Calculated results with some random noise added

F on C's site in 4H-SiC [P63mc] was studied in approximate HSE06, where its transition level above valence band (0/-1) equals 2.6 eV.